Machine-learning estimates, not calculations

- anatase TiO2 (space group I41/amd), Cr at an interstitial site adjacent to Sr at a site normally held by Ti: ML-predicted HSE06 binding energy associated with Sr_Ti(0) + Cr_i(+4) → Sr_Ti–Cr_i(+4) 0.85 eV
- crystalline InGaZnO4, with Ga and Zn ordered in rows, Cr_i defect next to the Be_In substitutional defect: surrogate HSE06 binding energy (positive if they attract) (Fermi level at the conduction band's bottom) 1.13 eV
- SiC (space group F-43m), nitrogen hopping via vacancies, 3C, on Si's site, paired with a vacancy of Si, charge 0: ML-HSE06 migration enthalpy 6.7 eV
- Al2O3, F(i) carrying total charge +1, θ-phase: estimated r2SCAN diffusion barrier 1.29 eV
- α-quartz SiO2, single O interstitial adjacent to Mg at a site normally held by Si: surrogate HSE06 (remark: shallow levels aren't counted) transition level above valence band (+2/+1) 0.98 eV
- wurtzite AlN, interstitial Mn next to interstitial N: surrogate HSE06 (remark: shallow levels aren't counted) transition level above valence band (0/-1) 4.37 eV
- wurtzite GaN (space group P63mc), single O interstitial as a nearest neighbour of one Zn atom in place of a host Ga atom: ML-HSE06 energy lowering upon pairing, Zn_Ga(-1) + O_i(-2) → Zn_Ga–O_i(-3) -0.94 eV
- monoclinic HfO₂, interstitial nitrogen next to interstitial vanadium: ML-estimated HSE06 binding energy (positive if they attract) (N_i(-3) + vanadium_i(+1) → N_i–vanadium_i(-2)) 1.56 eV
- β-Ga2O3, Ge atom occupying a Ga site beside substitutional C on the O sublattice: surrogate HSE06 (remark: shallow levels aren't counted) energy of the 0/-1 transition above the valence band top 3.26 eV
- SnO, +1 state of the interstitial Re atom, tetragonal: ML-HSE06 migration barrier 1.27 eV
- bixbyite In2O3, C_In-F_O complex: ML-predicted HSE06 charge-conserving binding energy for C_In(+1) + F_O(+1) → C_In–F_O(+2) 0.7 eV
- rock-salt MgO, substitutional Lu on the Mg sublattice next to Ti in place of one Mg atom: ML-HSE06 binding energy (positive if they attract) (Lu_Mg(+1) + Ti_Mg(+2) → Lu_Mg–Ti_Mg(+3)) -0.85 eV